Surrogate-model predictions (not calculations):

## Sr5ZnO6 (space group #12), V_O
ML-DD-RSH-CAM results
remark: further charges may be stable
transition level ε(1+/0) measured from the VBM: 4.45 eV